Machine-learning estimates, not calculations

{"compound": "SnO (001)–Ba (110) interface", "method": "surrogate r²SCAN+rVV10", "remark": "this method failed a lab check: a work of adhesion's change between two substrates", "work of separation W_sep [J/m^2]": 0.53}
{"compound": "P4/mmm NbRu (101) deposited on P63/mmc Ti (10-10)", "method": "surrogate r²SCAN+rVV10", "work of separation W_sep [J/m^2]": 5.12}
{"compound": "P63/mmc MnAs (10-10) deposited on Fm-3m CaS (100)", "method": "surrogate r²SCAN+rVV10", "remark": "this method failed a lab check: work of separation", "work of separation W_sep [J/m^2]": 0.46}
{"compound": "P63/mmc Hf (0001) deposited on R-3c Ti2O3 (01-12)", "method": "surrogate r²SCAN+rVV10", "work of separation W_sep [J/m^2]": 2.72}
{"compound": "R-3m KLaS2 (10-11) deposited on I-42d ZnSiAs2 (110)", "method": "surrogate r²SCAN+rVV10", "work of separation W_sep [J/m^2]": 0.3}
{"compound": "P63/mmc Ti2InN (0001) deposited on R-3c LaAlO3 (10-11)", "method": "surrogate r²SCAN+rVV10", "remark": "this method failed a lab check: work of separation", "work of separation W_sep [J/m^2]": 1.95}
{"compound": "Fm-3m PrN (100) deposited on Fd-3m ZnAl2O4 (100)", "method": "surrogate r²SCAN+rVV10", "work of separation W_sep [J/m^2]": 1.97}
{"compound": "C-terminated Ti3AlC (001)–W (110) interface", "method": "surrogate r²SCAN+rVV10", "remark": "this method has passed no lab check, and failed one on pairs that react", "work of separation W_sep [J/m^2]": 4.71}
{"compound": "F-43m GaN (110) deposited on P21/c Ag2SiS3 (001)", "method": "surrogate r²SCAN+rVV10", "work of separation W_sep [J/m^2]": 0.67}
{"compound": "Im-3m Na (100) deposited on Pnma Pt2Ge3 (100)", "method": "surrogate r²SCAN+rVV10", "work of separation W_sep [J/m^2]": 1.4}
{"compound": "I4/m Zr5Te4 (110) deposited on Pnma GeSe (100)", "method": "surrogate r²SCAN+rVV10", "remark": "this method failed a lab check: work of separation", "work of separation W_sep [J/m^2]": 0.57}
{"compound": "P4/mmm SrNb4O6(001) on Pm-3n Mo3Ga(110)", "method": "surrogate r²SCAN+rVV10", "work of separation W_sep [J/m^2]": 2.29}
{"compound": "Pm-3m TmIn3 (110) deposited on Fm-3m Fe3Al (110)", "method": "surrogate r²SCAN+rVV10", "work of separation W_sep [J/m^2]": 2.42}
{"compound": "I4/mmm NbPd3 (001) deposited on P63/mmc Zr2InN (0001)", "method": "surrogate r²SCAN+rVV10", "work of separation W_sep [J/m^2]": 4.79}
{"compound": "Imm2 Cu2GeTe3 (121) deposited on I4/mcm Mo5Ge3 (101)", "method": "surrogate r²SCAN+rVV10", "work of separation W_sep [J/m^2]": 2.46}
{"compound": "R-3m Bi (0001) deposited on P63/mmc WSe2 (0001)", "method": "surrogate r²SCAN+rVV10", "remark": "this method failed a lab check: work of separation", "work of separation W_sep [J/m^2]": 0.34}
{"compound": "Cmcm CaPtO3 (010) deposited on R-3m TlBiS2 (10-14)", "method": "surrogate r²SCAN+rVV10", "work of separation W_sep [J/m^2]": 1.48}
{"compound": "Fd-3m NdMg2 (111) deposited on P63/mmc Lu (0001)", "method": "surrogate r²SCAN+rVV10", "work of separation W_sep [J/m^2]": 2.25}
{"compound": "P213 CoSi (110) deposited on F-43m HfPdSn (100)", "method": "surrogate r²SCAN+rVV10", "remark": "this method failed a lab check: work of separation", "work of separation W_sep [J/m^2]": 2.64}
{"compound": "Pnma SrRuO3 (010) deposited on Fm-3m LaSe (100)", "method": "surrogate r²SCAN+rVV10", "work of separation W_sep [J/m^2]": 3.33}
{"compound": "P63mc Ru7B3(10-10) on Pm-3m HfRu(110)", "method": "surrogate r²SCAN+rVV10", "work of separation W_sep [J/m^2]": 4.85}
{"compound": "P4/mmm CoPt(100) on Ia-3 Dy2O3(110)", "method": "surrogate r²SCAN+rVV10", "remark": "this method failed a lab check: work of separation", "work of separation W_sep [J/m^2]": 2.17}
{"compound": "Fm-3m LiI (111) deposited on P63/mmc LaSeF (0001)", "method": "surrogate r²SCAN+rVV10", "work of separation W_sep [J/m^2]": 1.07}
{"compound": "P-6m2 WC (11-20) deposited on Ibam SiSe2 (100)", "method": "surrogate r²SCAN+rVV10", "remark": "this method failed a lab check: work of separation", "work of separation W_sep [J/m^2]": 1.82}
{"compound": "Pm-3m SmRh (110) deposited on Fm-3m K2PtCl6 (110)", "method": "surrogate r²SCAN+rVV10", "remark": "this method failed a lab check: work of separation", "work of separation W_sep [J/m^2]": 1.69}
{"compound": "Pm-3m YPt3 (111) deposited on P-6m2 ZrTe (10-11)", "method": "surrogate r²SCAN+rVV10", "work of separation W_sep [J/m^2]": 3.23}
{"compound": "Fd-3m Bi2Ru2O7(100) on I41/a CaZnF4(001)", "method": "surrogate r²SCAN+rVV10", "remark": "this method failed a lab check: work of separation", "work of separation W_sep [J/m^2]": 0.76}
{"compound": "P-3m1 CaO2H2(0001) on I-42d CaGeN2(100)", "method": "surrogate r²SCAN+rVV10", "work of separation W_sep [J/m^2]": 0.9}
{"compound": "I4/m Ti5Te4(100) on I4/mcm Nb5Si3(101)", "method": "surrogate r²SCAN+rVV10", "work of separation W_sep [J/m^2]": 1.79}
{"compound": "I4/mcm Ta2Ni (101) deposited on Cmcm TiSi2 (010)", "method": "surrogate r²SCAN+rVV10", "work of separation W_sep [J/m^2]": 4.73}
{"compound": "Im-3m Fe (110) deposited on I4/mcm Hf2Ge (101)", "method": "surrogate r²SCAN+rVV10", "work of separation W_sep [J/m^2]": 3.41}
{"compound": "P21/c Pt5Se4 (001) deposited on P43212 Cu2S (101)", "method": "surrogate r²SCAN+rVV10", "remark": "this method failed a lab check: work of separation", "work of separation W_sep [J/m^2]": 0.77}